These calculated values have been blurred a little, so none is exact

bulk hexagonal BN, Al atom occupying a B site beside substitutional Al on the B sublattice / approximate HSE06 (remark: Al_B–Al_B(0) has rearranged away from the named sites; Al_B–Al_B(-1) has rearranged away from the named sites) / thermodynamic charge transition level (0/-1) from the valence band 4.02 eV